Neural-network predictions for possibly hypothetical materials

- ScV(SO4)2 (space group C2/m, No. 12): ML-HSE06 estimated energy band gap 3.0 eV
- C14H15NO (space group P-1, No. 2): ML-HSE06 estimated energy band gap 4.0 eV
- Ba3SbP (space group P2_1/c, No. 14): ML-HSE06 estimated energy band gap 1.2 eV
- Na2BaMg(PO4)2 (space group P-3, No. 147): ML-HSE06 estimated energy band gap 7.2 eV
- Cu3Ba4O12 (space group Im-3, No. 204): ML-HSE06 estimated energy band gap 0.0 eV
- BaEr2PtO5 (space group Pnma, No. 62): ML-HSE06 (remark: 4f levels left out) estimated energy band gap 3.8 eV
- PtGaS (space group Cm, No. 8): ML-HSE06 estimated energy band gap 0.6 eV
- GaNbO3 (space group Fd-3m): ML-HSE06 estimated energy band gap 0.6 eV
- Sr5Ca3Mg2Si5 (space group Pca2_1, No. 29): ML-HSE06 estimated energy band gap 0.5 eV
- P2N7H12F (space group P-1, No. 2): ML-HSE06 estimated energy band gap 6.1 eV
- SrSb2O4 (space group C2/m): ML-HSE06 estimated energy band gap 3.9 eV
- K6AlIn8Sb11 (space group R3m, No. 160): ML-HSE06 estimated energy band gap 0.6 eV
- Li2BeF4 (space group Cmcm): ML-HSE06 estimated energy band gap 10.4 eV
- Ca2YBiO6 (space group R-3, No. 148): ML-HSE06 estimated energy band gap 3.9 eV
- InRhS3 (space group R3c): ML-HSE06 estimated energy band gap 1.6 eV
- SrHfN2 (space group Pna2_1, No. 33): ML-DD-RSH-CAM estimated energy band gap 3.9 eV
- HfSnNSeI (space group Pmmn): ML-HSE06 estimated energy band gap 1.4 eV
- YAg2BiS4 (space group Amm2, No. 38): ML-HSE06 estimated energy band gap 1.3 eV
- TbV3O9 (space group C2221): ML-HSE06 (remark: 4f levels left out) estimated energy band gap 4.2 eV
- Mn3Tl5Cl13 (space group Ama2): ML-HSE06 estimated energy band gap 0.0 eV
- ScTa3N6 (space group C2, No. 5): ML-HSE06 estimated energy band gap 1.8 eV
- AsP (space group Pnma, No. 62): ML-HSE06+D3 estimated energy band gap 0.3 eV
- C12H9ClAs4OS (space group P-1, No. 2): ML-HSE06 estimated energy band gap 3.1 eV
- Cs3AsRu2O6 (space group Pmm2, No. 25): ML-HSE06 estimated energy band gap 2.6 eV
- HfGe7Te8O8 (space group P1, No. 1): ML-HSE06 estimated energy band gap 1.4 eV
- Zn2GeTiN4 (space group P2_1, No. 4): ML-HSE06 estimated energy band gap 3.8 eV
- Cu16Cd8CoPb7Se24S8 (space group P1): ML-HSE06 estimated energy band gap 0.1 eV
- Sr6RhRu2O12 (space group P1, No. 1): ML-HSE06 estimated energy band gap 1.1 eV
- CaGa2Hg5Br2O8 (space group Ibam, No. 72): ML-HSE06 estimated energy band gap 2.2 eV
- CdGa8Mo3Se3S13 (space group P-1, No. 2): ML-HSE06 estimated energy band gap 1.9 eV
- EuGa14SiP16 (space group P63/mmc): ML-HSE06 estimated energy band gap 0.7 eV
- Ca4Ti3O10 (space group C2/c, No. 15): ML-HSE06 estimated energy band gap 3.9 eV